Machine-learning estimates, not calculations

Formula & Space group & Case & Method & Result \\
\hline
Cu & - & Sc_Cu bound to a nearest-neighbour Cu vacancy, fcc & ML-estimated r2SCAN & migration energy 0.87 eV \\
SiC & P63mc & In migration by the vacancy mechanism, 4H, on C's site, paired with a vacancy of C, charge +3 & ML-predicted r2SCAN & migration barrier 5.59 eV \\